Learned estimates of DFT results:

CuIn3P2Te2 [P-4m2], Sn on In's site by ML-r2SCAN+rVV10 with HSE06 band edges (remark: further charges may be stable) => (1+/0) charge transition level above the VBM 0.79 eV
orthorhombic ZnZrN2 [#33], P dopant on a N site (PN) by ML-HSE06 (remark: further charges may be stable) => (1+/0) charge transition level above the VBM 0.71 eV
CuInO2 [P63/mmc], Sn on In's site by ML-r2SCAN with HSE06 band edges (remark: further charges may be stable) => (1+/0) charge transition level above the VBM 1.59 eV
tetragonal AgCd2AlO4 [#121], Cl dopant on an O site (ClO) by ML-r2SCAN with HSE06 band edges (remark: further charges may be stable) => (1+/0) charge transition level above the VBM 1.34 eV